According to ML-r2SCAN, Pd3P deposited on AlSb(110) has a γ_int of -0.07 J m-2.
According to ML-r2SCAN, ZrTe3 deposited on BP(001) has a γ_int of 0.88 J m-2.
According to ML-r2SCAN, OsO2 deposited on ZnO(000-1) has a γ_int of 0.99 J m-2.
At the ML-r2SCAN level, Ti3Rh5 on Si(001) shows a γ_int of 0.06 J m-2.
At the ML-r2SCAN level, Y3Si5 deposited on GaN(000-1) shows a γ_int of 0.26 J m-2.
At the ML-r2SCAN level, HfSi deposited on InAs(110) shows a γ_int of 0.87 J m-2.
At the ML-r2SCAN level, CoSi2 deposited on BP(110) shows a γ_int of 1.91 J m-2.
At the ML-r2SCAN level, VAu2 on diamond(110) shows a γ_int of 3.88 J m-2.
According to ML-r2SCAN, Au5Sn deposited on GaAs(001) has a γ_int of 0.38 J m-2.
At the ML-r2SCAN level, Zr2Cu deposited on 6H-SiC(000-1) shows a γ_int of 0.78 J m-2.
According to ML-r2SCAN, EuSi2 deposited on Ga2AsP(110) has a γ_int of -0.06 J m-2.
According to ML-r2SCAN, Sc3CoC4 deposited on Si(111) has a γ_int of 0.35 J m-2.
According to ML-r2SCAN, NiBi2 deposited on GaP(110) has a γ_int of 0.61 J m-2.
According to ML-r2SCAN, Y3Ge5 deposited on GaP(001) has a γ_int of -0.07 J m-2.
According to ML-r2SCAN, VRh deposited on GaN(000-1) has a γ_int of 0.33 J m-2.
At the ML-r2SCAN level, TiN deposited on InP(001) shows a γ_int of 1.57 J m-2.
At the ML-r2SCAN level, ScAs deposited on GaAs(001) shows a γ_int of 0.99 J m-2.
At the ML-r2SCAN level, BeAu deposited on AlN(0001) shows a γ_int of 1.21 J m-2.
According to ML-r2SCAN, MoB deposited on InGaAs2(001) has a γ_int of 1.85 J m-2.
According to ML-r2SCAN, Na deposited on Ga2AsSb(110) has a γ_int of -0.81 J m-2.
According to ML-r2SCAN, Hf2Au deposited on CdS(000-1) has a γ_int of -0.63 J m-2.
According to ML-r2SCAN, Eu on GaN(10-10) has a γ_int of -0.28 J m-2.
According to ML-r2SCAN, Sc5Sn3 deposited on ZnS(001) has a γ_int of -1.03 J m-2.
According to ML-r2SCAN, WRh3 deposited on Ge(001) has a γ_int of 0.30 J m-2.